crystal & space group & method & remark & result \\
\hline
(110)-oriented Nb2 Ru1 surface & I4/mmm, No. 139 & ML-DFT (r2SCAN) & - & specific surface energy 2.34 J/m^2 \\
monolayer GeS on ZrSiTe & - & ML-r²SCAN+rVV10 with HSE06 band edges & this method failed a lab check & E$_{c}$ − E$_{F}$ at the interface 1.72 eV \\
(21-30)-oriented S1 Si2 Ti6 surface & P-62m, No. 189 & ML-DFT (r2SCAN) & - & E$_{vac}$ − E$_{F}$ 3.65 eV \\
KC$_{4}$Se$_{3}$N$_{2}$H$_{4}$I & P2$_{1}$/c, No. 14 & ML-hybrid DFT (HSE06) & - & predicted bandgap energy 2.79 eV \\